Cu2SeF (C2/m, #12) / ML-r2SCAN / F_vib including zero-point energy at 600 K -171 meV per atom
ZrPd2C3 (P-3m1, #164) / ML-r2SCAN / F_vib including zero-point energy at 600 K -59 meV per atom
Ni5Al2MnSe11 (R-3m, #166) / ML-r2SCAN+rVV10 / F_vib including zero-point energy at 600 K -146 meV per atom
Pt4Ni2Mg9Y3 (C2/m, #12) / ML-r2SCAN / F_vib including zero-point energy at 600 K -160 meV per atom
Cs2PoBr6 (P3121, #152) / ML-r2SCAN+rVV10 / F_vib including zero-point energy at 600 K -285 meV per atom
Hg2Ti2Ca3BaO9 (P-1, #2) / ML-r2SCAN / F_vib including zero-point energy at 600 K -88 meV per atom
PtBi2Na8O10 (C2/m, #12) / ML-r2SCAN / F_vib including zero-point energy at 600 K -80 meV per atom
Cs2Pt3O4 (Fmmm) / ML-r2SCAN+rVV10 / F_vib including zero-point energy at 600 K -128 meV per atom
Pt3K2O4 (Fmmm, #69) / ML-r2SCAN+rVV10 / F_vib including zero-point energy at 600 K -105 meV per atom
CaCe2S4 (Imma) / ML-r2SCAN+rVV10 / F_vib including zero-point energy at 600 K -150 meV per atom
FeMoF6 (R-3) / ML-r2SCAN+U / F_vib including zero-point energy at 600 K -81 meV per atom
Sr2MgB2O6 (C2/m, #12) / ML-r2SCAN / F_vib including zero-point energy at 600 K -13 meV per atom
Ir2La2O7 (C2/m, #12) / ML-r2SCAN / F_vib including zero-point energy at 600 K -77 meV per atom
BaPdSe2O6 (C2/c, #15) / ML-r2SCAN / F_vib including zero-point energy at 600 K -85 meV per atom
Zr4Ga2O11 (C2/c, #15) / ML-r2SCAN / F_vib including zero-point energy at 600 K -37 meV per atom
TiZrGe (P4/nmm, #129) / ML-r2SCAN / F_vib including zero-point energy at 600 K -126 meV per atom